Read every value below as a machine-learned estimate of what the stated method would give, not as a calculation or measurement. Some random noise has been added.

The table lists the estimated r2SCAN+rVV10 relaxed adhesion energy (work per area to split the interface, minimized over which surface keeps the impurity) for an overlayer of Sb(0001) on Re-ended rhenium diboride-type ReB2(0001) with 4.3 F atoms per square nanometre at the buried interface (remark: this method has passed no lab check, and failed one on pairs that react) as 1.2 J/m2.
When Si-ended CoSi(111) (FeSi structure) covered first with F impurities at 7.5e14 cm⁻² and then with Sb(0001) (remark: not checked against measurements) is treated with estimated r2SCAN, the separation energy per unit area (after relaxation, impurity kept on the side that minimizes the energy) is 0.14 J/m².
Modelling the TiN(001)/CuAl2-type Ni2B(101) boundary decorated with an amount of Mn equivalent to 0.33 ML (remark: this method has passed no lab check, and failed one on pairs that react) with estimated r2SCAN+rVV10, one finds that the work of adhesion (energy per area to part the interface into relaxed surfaces, leaving the impurity where the energy is lower) is about 3.73 J/m².
Going by estimated r2SCAN, the work of separation after relaxation for a film of In(101) on Al2O3(0001) (corundum structure) with 8.9 atoms of B per square nanometre at the interface (remark: not checked against measurements) should be 0.7 J/m².
Q: What is the estimated r2SCAN+rVV10 interfacial work of separation for an overlayer of TiN(001) on Ti-ended aluminium diboride-type TiB2(0001) with B at a coverage of 1/2 ML at the buried interface (remark: this method has passed no lab check, and failed one on pairs that react)? A: 3.0 J/m2.
The estimated r2SCAN+rVV10 relaxed work of separation for the W(110)/tetragonal zirconia-type ZrO2(101) boundary decorated with H impurities at 7.3e14 cm⁻² (remark: this method failed a lab check: a work of adhesion's change between two substrates) is about 1.14 J/m2.
Method: estimated r2SCAN+rVV10; property: separation energy per unit area (after relaxation, impurity kept on the side that minimizes the energy); structure: the Pd(001)/YOF(0001) (rhombohedral oxyfluoride structure) junction incorporating B at a dose of 4.0e14 cm^-2 (remark: this method failed a lab check: a work of adhesion's change between two substrates); value: 0.5 J/m².
Based on estimated r2SCAN, the work of separation (relaxed, with the impurity staying on whichever surface gives the lower energy) for Ir(111) on HfO2(111) (baddeleyite structure) with C at 9.2 atoms per nm² where the two meet (remark: not checked against measurements) is estimated at 0.51 J/m².
The table lists the estimated r2SCAN+rVV10 film-substrate work of separation (including relaxation, with the impurity remaining on the surface where it is more stable) for the Cu3Au(111)/rutile-type TiO2(110) interface with 1.4e15 atoms/cm² of H (remark: this method failed a lab check: a work of adhesion's change between two substrates) as 0.99 J/m2.
Question: For NiAl(110) on LiAlO2(100) (γ-LiAlO2 structure) with 1/3 ML of Al between them (remark: not checked against measurements), what is the interfacial work of separation in estimated r2SCAN? Answer: about 0.48 J/m2.
This section concerns In(101) on NiSi2(110) (fluorite structure) with 9.8 C atoms per square nanometre between them (remark: this method has passed no lab check, and failed one on pairs that react), whose work of separation in estimated r2SCAN+rVV10 is 1.1 J/m2.
Checked the estimated r2SCAN work of separation (relaxed separated slabs minus the joined interface, per unit area, with the impurity on its preferred side) for the Cu(111)-on-Nb-ended aluminium diboride-type NbB2(0001) interface carrying Cr at a coverage of 0.23 ML (remark: not checked against measurements) and got 3.1 J/m².
The estimated r2SCAN+rVV10 value of the work of adhesion (energy per area to part the interface into relaxed surfaces, leaving the impurity where the energy is lower) for the Pb(001)/rock salt-type TaN(110) junction incorporating 4.6e14 H atoms per square centimetre (remark: this method has passed no lab check, and failed one on pairs that react) is 1.08 J/m2.
The table lists the estimated r2SCAN work of separation (relaxed separated slabs minus the joined interface, per unit area, with the impurity on its preferred side) for Ru(0001)/Fe2P-type Pd2Si(11-21) with a sheet density of 9.4e14 Si atoms per cm² between film and substrate (remark: not checked against measurements) as 2.6 J/m2.
The estimated r2SCAN+rVV10 number for the interfacial work of separation (both surfaces relaxed, impurity retained by the one that binds it more strongly) of an interface holding 8.7e14 atoms/cm² of B between Au(111) and baddeleyite-type ZrO2(001) (remark: this method failed a lab check: a work of adhesion's change between two substrates) is about 1.30 J/m2.
For an overlayer of Fe(110) on monoclinic tungsten trioxide-type WO3(001) with 7.4e14 Ti atoms per square centimetre at the buried interface (remark: this method failed a lab check: a work of adhesion's change between two substrates), the interfacial work of separation at the estimated r2SCAN+rVV10 level of theory is 2.1 J/m2.
Within estimated r2SCAN, the work of adhesion (energy per area to part the interface into relaxed surfaces, leaving the impurity where the energy is lower) for Fe(110) on NiGe(210) (MnP structure) with O at a dose of 1.2e15 cm^-2 where the two meet (remark: not checked against measurements) comes to about 1.2 J/m².
The estimated r2SCAN functional places the work of adhesion (energy per area to part the interface into relaxed surfaces, leaving the impurity where the energy is lower) for the In(101)/corundum-type Al2O3(0001) boundary decorated with 7.7 N atoms per square nanometre (remark: not checked against measurements) at 1.5 J/m².
